# Learned estimates of DFT results for possibly hypothetical materials

| Formula | Method | Interfacial energy σ [J m⁻²] |
|---|---|---|
| YSe/AlGaSb₂(110) contact | ML-r2SCAN meta-GGA | 0.08 |
| ZrSi/GaN(0001) contact | ML-r2SCAN meta-GGA | 0.70 |